{"formula": "Y2MgSe", "sg": "R-3m", "xc": "ML-HSE", "estimated band gap [eV]": 0.00}
{"formula": "tetragonal gold(I) sulfide", "sg": "P4/nmm", "xc": "ML-HSE", "estimated band gap [eV]": 0.53}
{"formula": "orthorhombic Yb2SO6", "sg": "Imm2", "xc": "ML-HSE", "estimated band gap [eV]": 4.47}
{"formula": "Na2C2O4", "sg": "P-1", "xc": "ML-DD-r2SCANH", "estimated band gap [eV]": 8.26}
{"formula": "MgZnBe2Se4", "sg": "I-4", "xc": "ML-HSE", "estimated band gap [eV]": 3.61}
{"formula": "monoclinic silver mercury aluminum fluoride (AgHgAlF6)", "sg": "Pm", "xc": "ML-HSE", "estimated band gap [eV]": 2.74}
{"formula": "HgAl2Te4", "sg": "I-4", "xc": "ML-HSEsol", "estimated band gap [eV]": 1.92}
{"formula": "tetragonal iron magnesium chloride (FeMg3Cl3)", "sg": "P4/mmm", "xc": "ML-HSEsol", "estimated band gap [eV]": 0.33}
{"formula": "hexagonal Fe2SbTeS", "sg": "P63/mmc", "xc": "ML-HSE", "estimated band gap [eV]": 0.00}
{"formula": "monoclinic titanium niobium tantalum oxide (Ti3NbTaO11)", "sg": "P21/m", "xc": "ML-HSE", "estimated band gap [eV]": 3.72}
{"formula": "orthorhombic silver chromium fluoride (Ag2CrF5)", "sg": "Immm", "xc": "ML-HSE", "estimated band gap [eV]": 3.52}
{"formula": "CdInSbTe", "sg": "R3m", "xc": "an ML model of an optimally tuned hybrid with spin-orbit coupling", "estimated band gap [eV]": 0.68}
{"formula": "monoclinic calcium yttrium scandium oxide (Ca2Y3ScO8)", "sg": "P2/m", "xc": "ML-HSE", "estimated band gap [eV]": 4.86}
{"formula": "monoclinic Sr2CaSiI2", "sg": "C2/m", "xc": "ML-HSE", "estimated band gap [eV]": 0.84}
{"formula": "InGeSe3", "sg": "R-3", "xc": "ML-DD-RSH-CAM with spin-orbit coupling", "estimated band gap [eV]": 1.59}
{"formula": "K3NbO(AsO4)2", "sg": "P21/c", "xc": "ML-HSE", "estimated band gap [eV]": 5.14}
{"formula": "orthorhombic Ca12Hf2Ta3GeN16", "sg": "Ima2", "xc": "ML-HSE", "estimated band gap [eV]": 0.05}
{"formula": "hexagonal K14Ni3As2P6S28", "sg": "P-62m", "xc": "ML-DD-r2SCANH with spin-orbit coupling", "estimated band gap [eV]": 3.30}
{"formula": "monoclinic sodium lithium scandium selenide (Na2LiSc3Se6)", "sg": "Pc", "xc": "ML-DD-RSH-CAM with spin-orbit coupling", "estimated band gap [eV]": 2.38}
{"formula": "rhombohedral TeH2SCl2", "sg": "R3m", "xc": "ML-HSE", "estimated band gap [eV]": 2.91}
{"formula": "tetragonal Y2Au2Bi intermetallic", "sg": "I4/m", "xc": "ML-HSE", "estimated band gap [eV]": 0.00}
{"formula": "CaInSP", "sg": "Pca21", "xc": "ML-HSE", "estimated band gap [eV]": 2.21}
{"formula": "orthorhombic lanthanum yttrium gallium germanide (La3Y2Ga4Ge5)", "sg": "Immm", "xc": "ML-HSE", "estimated band gap [eV]": 0.00}
{"formula": "Sn2SiO6", "sg": "P-421m", "xc": "ML-HSE", "estimated band gap [eV]": 3.42}